Estimated by a model fitted to DFT

[ML-estimated r²SCAN+rVV10] TaRu(101)/AgScO2(11-20) (remark: this method failed a lab check: work of separation): separation work = 2.77 J m-2
[ML-estimated r²SCAN+rVV10] tantalum disulfide (0001)/calcium selenide (100) (remark: this method failed a lab check: work of separation): separation work = 0.42 J m-2
[ML-estimated r²SCAN+rVV10] Cmcm ScGe2(010) on P63/mmc Pt2B(0001): separation work = 3.38 J m-2
[ML-estimated r²SCAN+rVV10] tungsten ditelluride (001)/AlGaN2(010) [wurtzite (10-10)] (remark: this method failed a lab check: work of separation): separation work = 0.44 J m-2
[ML-estimated r²SCAN+rVV10] VIr3(100)/nickel diantimonide (010): separation work = 3.44 J m-2
[ML-estimated r²SCAN+rVV10] zirconium ditelluride (0001)/Ta3AlC2(0001): separation work = 1.48 J m-2
[ML-estimated r²SCAN+rVV10] manganese titanate (0001)/lithium arsenide (10-10): separation work = 1.24 J m-2
[ML-estimated r²SCAN+rVV10] Nb3Si2(110)/beryllium(0001): separation work = 3.67 J m-2
[ML-estimated r²SCAN+rVV10] Pm-3m TiRe(111) on Fm-3m Pt(111): separation work = 5.5 J m-2
[ML-estimated r²SCAN+rVV10] Pm-3m ScPt3(111) on Pm-3m SrTiO3(110) (remark: this method failed a lab check: work of separation): separation work = 1.4 J m-2
[ML-estimated r²SCAN+rVV10] BaAg5(11-21)/TmMg(100): separation work = 2.18 J m-2
[ML-estimated r²SCAN+rVV10] Ti3AlC(110)/NbIr(100): separation work = 5.7 J m-2
[ML-estimated r²SCAN+rVV10] neodymium monoselenide (100)/Ti2GaC(0001): separation work = 2.24 J m-2
[ML-estimated r²SCAN+rVV10] Hf3Si2(100)/platinum silicide (011): separation work = 3.55 J m-2
[ML-estimated r²SCAN+rVV10] dititanium carbide (111)/Cu3Al(100): separation work = 4.15 J m-2
[ML-estimated r²SCAN+rVV10] Sc(0001) on Ta-ended Ta2N(0001) (ε-Fe2N structure) (remark: this method has passed no lab check, and failed one on pairs that react): ideal work of separation (W_sep) = 3.94 J m-2